Estimates for ideal, clean interfaces

formula & theory & remark & work of separation [J m-2] \\
\hline
tetragonal Ti$_{5}$Te$_{4}$ (100) on top of cubic CuCl (110) & estimated r²SCAN+rVV10 & this method failed a lab check: work of separation & 0.54 \\
Fm-3m VH2(110) on Ia-3 In2O3(110) & estimated r²SCAN+rVV10 & this method failed a lab check: work of separation & 2.36 \\
oP$_{10}$-CrB$_{4}$ (001) on top of bcc Na (110) & estimated r²SCAN+rVV10 & - & 1.63 \\
hexagonal Pt$_{2}$Ge (11$\bar{2}$1) on top of α2-Ti$_{3}$Al (0001) & estimated r²SCAN+rVV10 & - & 4.45 \\
L12 Ni$_{3}$Si (110) on top of hexagonal Nb$_{3}$Se$_{4}$ (10$\bar{1}$0) & estimated r²SCAN+rVV10 & - & 2.31 \\
zircon-type GdVO$_{4}$ (110) on top of cubic CsHgF$_{3}$ (100) & estimated r²SCAN+rVV10 & - & 1 \\
Pd (001) in contact with NbO (110) (niobium monoxide type) & estimated r²SCAN+rVV10 & this method has passed no lab check, and failed one on pairs that react & 3.64 \\
PbFCl-type NdSF (001) on top of orthorhombic ScAlN$_{2}$ (110) [wurtzite (10-10)] & estimated r²SCAN+rVV10 & - & 0.98 \\
R-3m Bi(01-15) on P63/mmc CaIn2P2(10-10) & estimated r²SCAN+rVV10 & this method failed a lab check: work of separation & 0.49 \\
P213 PdGa(110) on Im-3m Nb(110) & estimated r²SCAN+rVV10 & - & 3.55 \\
tetragonal VNi$_{3}$ (112) on top of bcc Li (100) & estimated r²SCAN+rVV10 & - & 2.23 \\
marcasite-type NiSb$_{2}$ (101) on top of tetragonal Zr$_{2}$Ni (110) & estimated r²SCAN+rVV10 & - & 2.94 \\
rutile RuO$_{2}$ (110) on top of pyrite-type PdAs$_{2}$ (100) & estimated r²SCAN+rVV10 & - & 1.94 \\
orthorhombic NiSi (001) on top of cubic GaAs (110) & estimated r²SCAN+rVV10 & this method failed a lab check: work of separation & 1.5 \\
rhombohedral CaMgC$_{2}$O$_{6}$ (10$\bar{1}$4) on top of rhombohedral NaNO$_{3}$ (10$\bar{1}$4) & estimated r²SCAN+rVV10 & - & 0.9 \\
Cmcm ZrSi(010) on Pm-3m YbIn(111) & estimated r²SCAN+rVV10 & - & 1.99 \\